Rough figures, taken from calculations and perturbed at random

## monoclinic ZrO2, Ca on Zr's site next to Sc on Zr's site
approximate HSE06 results
remark: the host may rearrange around Ca_Zr–Sc_Zr(-1); the host may rearrange around Ca_Zr(0)
binding energy (attraction positive) for Ca_Zr(0) + Sc_Zr(-1) → Ca_Zr–Sc_Zr(-1): 0.44 eV

## monoclinic HfO2, V_O defect and the Si_Hf substitutional defect on neighbouring sites
approximate HSE06 results
binding energy (positive if they attract) (Si_Hf(0) + v_O(0) → Si_Hf–v_O(0)): 0.86 eV

## wurtzite GaN, substitutional B on the Ga sublattice next to a V_N vacancy
approximate HSE06 results
energy released by the reaction B_Ga(0) + v_N(+3) → B_Ga–v_N(+3): 1.42 eV

## wurtzite AlN, Sc on the Al site beside an O_N substitution
approximate HSE06 results
binding energy of the +1 complex: 0.35 eV

## molybdenite (MoS2) (space group P63/mmc), nearest-neighbor pair of a S vacancy and W replacing a Mo atom
approximate HSE06 results
binding energy evaluated at the conduction band's bottom: 0.31 eV

## β-Ga2O3, Cl at a site normally held by O as a nearest neighbour of a single Be atom replacing Ga
approximate HSE06 results
pair binding energy (Be_Ga(0) + Cl_O(+1) → Be_Ga–Cl_O(+1)): 0.78 eV

## 4H-SiC, Be_Si-N_C pair
approximate HSE06 results
fixed-charge binding energy for Be_Si(-2) + N_C(+1) → Be_Si–N_C(-1): 1.63 eV

## HfZrO4 (space group Pc), Sc_Hf-Si_Hf pair, an ordered alloy
approximate HSE06 results
binding energy (attraction positive) for Sc_Hf(-1) + Si_Hf(0) → Sc_Hf–Si_Hf(-1): 0.08 eV

## α-quartz SiO2, P_Si-P_Si pair
approximate HSE06 results
remark: the host may rearrange around P_Si–P_Si(-2)
Fermi-level-dependent binding energy at the conduction band's bottom: 0.17 eV

## c-In2O3, first-neighbour pair formed by substitutional Si on the In site and W substituting for In
approximate HSE06 results
charge-conserving binding energy for Si_In(+1) + W_In(+3) → Si_In–W_In(+4): -0.33 eV

## rutile SnO2 (space group P42/mnm), Sb substituting for Sn next to one Sb atom in place of a host Sn atom
approximate HSE06 results
binding energy (positive if they attract) (Sb_Sn(+1) + Sb_Sn(+1) → Sb_Sn–Sb_Sn(+2)): -0.74 eV

## diamond cubic Si (space group Fd-3m), As on Si's site next to Te on Si's site
approximate HSE06 results
neutral binding energy: 0.36 eV

## crystalline InGaZnO4, with Ga and Zn ordered in rows, complex of aluminum on the zinc site and a vacant zinc site
approximate HSE06 results
pair binding energy for a Fermi level at mid-gap: 0.55 eV

## h-BN (space group P63/mmc), B on N's site next to Si on B's site
approximate HSE06 results
charge-conserving binding energy for B_N(-1) + Si_B(0) → B_N–Si_B(-1): 1.98 eV

## rock-salt MgO, substitutional F on the O site and the Al-on-Mg substitution side by side
approximate HSE06 results
binding energy (positive if they attract) (between neutral defects): 0.82 eV

## rhombohedral LaAlO3, complex of Hf substituting for Al and Hf substituting for Al
approximate HSE06 results
remark: the host may rearrange around Hf_Al–Hf_Al(0)
reaction energy gain for Hf_Al(+1) + Hf_Al(+1) + 2 e⁻ → Hf_Al–Hf_Al(0): 0.92 eV

## orthorhombic Si2N2O, interstitial hydrogen beside fluorine replacing an oxygen atom
approximate HSE06 results
pair binding energy (F_O(-1) + H_i(-1) → F_O–H_i(-2)): -0.04 eV

## diamond, complex of the Al_C substitutional defect and substitutional Si on the C site at nearest-neighbour separation
approximate HSE06 results
binding energy for E_F pinned at the conduction band's bottom: -3.42 eV

## cubic CaF2, complex of interstitial F and a F_i interstitial
approximate HSE06 results
binding energy for all-neutral constituents: 0.02 eV

## hexagonal La2O3, complex of a Hf_La substitution and a vacancy on the oxygen site
approximate HSE06 results
remark: a level of v_O(-1) may be missing
binding energy (positive if they attract) (Hf_La(-1) + v_O(-1) → Hf_La–v_O(-2)): 0.28 eV

## α-Al2O3, vacancy of O next to a vacancy of O
approximate HSE06 results
binding energy (positive if they attract) (between neutral defects): 0.1 eV

## B4 ZnO, substitutional Ag on the Zn site as a nearest neighbour of N at a site normally held by O
approximate HSE06 results
remark: the host may rearrange around N_O(+3)
binding energy (positive if they attract) (Ag_Zn(0) + N_O(+3) → Ag_Zn–N_O(+3)): 2.07 eV